Machine-learning estimates, not calculations

surrogate r2SCAN meta-GGA run on zircon-type ZrSiO4, antimony interstitial migration, singly positive finished: migration barrier = 0.56 eV
estimated HSE06 hybrid DFT run on beta-silicon nitride (space group P63/m, #176), (H_{i}–Zn_{Si}) defect complex (remark: shallow levels aren't counted) finished: transition level above valence band (-1/-3) = 4.8 eV
ML-estimated HSE06 hybrid DFT run on zinc-blende GaAs (space group F-43m), Li on Ga's site next to interstitial Cl (remark: shallow levels aren't counted) finished: transition level above valence band (+1/0) = 0.07 eV
surrogate r2SCAN meta-GGA run on LiTaO3 (space group R3c), S migration by the interstitial mechanism, rhombohedral, charge +2 finished: migration barrier = 1.3 eV
estimated HSE06 hybrid DFT run on cubic indium phosphide (space group F-43m, #216), (Zr_{In}–I_{P}) defect complex (remark: shallow levels aren't counted) finished: transition level above valence band (+3/+1) = 0.79 eV
ML-predicted HSE06 hybrid DFT run on CuAu-I ordered In0.5Ga0.5As, (K_{i}–Sb_{Ga}) defect complex, an ordered alloy finished: binding energy (positive if they attract) (between neutral defects) = -0.28 eV
ML-HSE06 hybrid DFT run on 3C-silicon carbide, vacancy-mediated nitrogen diffusion on the silicon sublattice, net charge 0 finished: migration barrier = 6.72 eV
ML-estimated HSE06 hybrid DFT run on α-Al2O3 (space group R-3c), Li on Al's site next to Ti on Al's site finished: binding energy (positive if they attract) (Fermi level at mid-gap) = 1.31 eV
ML-HSE06 hybrid DFT run on alpha-quartz germanium dioxide (space group P3121, #152), (Na_{Ge}–N_{O}) defect complex (remark: shallow levels aren't counted) finished: transition level below conduction band (-2/-3) = 0.95 eV
surrogate HSE06 hybrid DFT run on 2H-WSe2 (space group P63/mmc), interstitial Li next to interstitial W finished: binding energy (positive if they attract) (Fermi level at mid-gap) = -0.33 eV
ML-HSE06 hybrid DFT run on wurtzite aluminum nitride, (Sn_{Al}–Ca_{Al}) defect complex (remark: shallow levels aren't counted) finished: transition level above valence band (+2/+1) = 0.11 eV
ML-predicted HSE06 hybrid DFT run on rock-salt magnesium oxide, (Na_{Mg}–C_{Mg}) defect complex (remark: shallow levels aren't counted) finished: transition level above valence band (+1/-1) = 4.62 eV
ML-HSE06 hybrid DFT run on polar orthorhombic hafnium oxide (space group Pca21, #29), (O_{i}–Li_{i}) defect complex finished: binding energy (positive if they attract) (Li_i(-1) + O_i(-2) → Li_i–O_i(-3)) = 0.4 eV
ML-estimated HSE06 hybrid DFT run on diamond cubic silicon (space group Fd-3m, #227), (Mn_{i}–Li_{i}) defect complex finished: binding energy (positive if they attract) (Li_i(+1) + Mn_i(0) + e⁻ → Li_i–Mn_i(0)) = 0.49 eV
estimated HSE06 hybrid DFT run on zinc-blende ZnS (space group F-43m, #216), (Hf_{Zn}–Ag_{Zn}) defect complex finished: binding energy (positive if they attract) (Ag_Zn(-1) + Hf_Zn(+1) → Ag_Zn–Hf_Zn(0)) = 0.57 eV
estimated HSE06 hybrid DFT run on hexagonal lanthanum oxide (space group P-3m1, #164), (Zr_{La}–Be_{La}) defect complex finished: binding energy (positive if they attract) (between neutral defects) = 4.16 eV